Predictions of a model fitted to DFT for real and hypothetical materials (not simulated directly):

Crystal; Symmetry; Case; Method; Remark; Formation energy ΔE_f with the Fermi level at the center of the bandgap [eV]
AgNdO2; No. 14; silver on the neodymium site, under the most favorable growth conditions for the defect; ML-r2SCAN with HSE06 band edges; further charges may be stable; 1.06